Values estimated by a neural network

formula; symmetry; case; functional; remark; result
ScSe3 in bilayer form; -; -; ML-r2SCAN+rVV10; this method failed a lab check; work of separation 0.38 J/m²
ScSb3S6; #36; missing S atom (VS); ML-DD-RSH-CAM; further charges may be stable; transition level above valence band (0/-1) 1.6 eV
ErTcO5 (erbium technetium oxide); #20; -; ML-PBE0; without LO-TO splitting; highest zone-center phonon 1009 cm⁻¹
(110) Mg2SnGeN4 surface; #31; from the bulk band edges; ML-HSE06; -; ionization energy 5.5 eV
monolayer SnSe on TiN(100); -; -; ML-r2SCAN+rVV10 with HSE06 band edges; this method failed a lab check; electron barrier 0.1 eV
C4H5N3O4S; #14; -; ML-r2SCAN; -; mean lattice thermal conductivity with one isotope of each element at 300 K by the Boltzmann equation in r2SCAN 1.4 W/(m K)
FeGeAsTe; #146; -; ML-r2SCAN; -; bulk modulus 41 GPa
K3BAs2; #15; H at an interstitial site (H_i); ML-DD-RSH-CAM; further charges may be stable; transition level above valence band (0/-1) 1.6 eV
ScInS2 (scandium indium sulfide); #15; -; ML-r2SCAN; -; electron effective mass 0.6 electron masses
La(001) on Nb2O5(110) (B-type pentoxide structure); -; -; ML-r2SCAN+rVV10 with HSE06 band edges; -; electron barrier 0.3 eV
melt-quenched amorphous Ga9Ge16Sb6Te69 (at.%); -; -; ML-r2SCAN+D3; a learned potential made the glass; formation energy 0.0 eV/atom
SrNiIO6; C2; -; ML-HSE06; -; electronic permittivity 3.9
(332) intermetallic Fe8Ru surface; #139; -; ML-r2SCAN; -; work function 4.1 eV
MnAl4P4Se; #160; -; ML-HSE06; -; formation energy -0.8 eV per atom
interface of YLuO3 with PbSnO3 on a (001) YScO3 substrate; -; -; an ML model of a dielectric-dependent hybrid + spin-orbit coupling; this method failed a lab check; hole barrier from the first layer into the second 0.0 eV
amorphous In66Sn19Zn10P5 oxide; -; -; ML-r2SCAN; a learned potential made the glass; static dielectric constant 15
Sn(100) bonded to ZrO2(210) (polar orthorhombic hafnia structure); -; -; ML-r2SCAN+rVV10 with HSE06 band edges; -; electron barrier 1.8 eV
MgAl2O4 (magnesium aluminate); #14; Mg-site Cr (CrMg); ML-r2SCAN with HSE06 band edges; further charges may be stable; transition level above valence band (+1/0) 3.9 eV
CaCu2P2Se6; #2; -; ML-r2SCAN+rVV10; -; hole mass 1.6 m_e
ZrGe2 contact to AlAs(001); -; -; ML-r2SCAN; -; interface energy 0.3 J/m²
SrGe contact to BeTe(001); -; -; ML-r2SCAN; -; interface energy -0.9 J/m²
La4Ti4O11 (lanthanum titanium oxide); #1; -; ML-HSE06; -; predicted band gap 1.0 eV
K2UGeTe4; #143; -; ML-HSE06; -; predicted band gap 1.4 eV
Sc2Se3 (scandium(III) selenide); #70; Se-site As (AsSe); ML-r2SCAN with HSE06 band edges; further charges may be stable; transition level above valence band (0/-1) 0.4 eV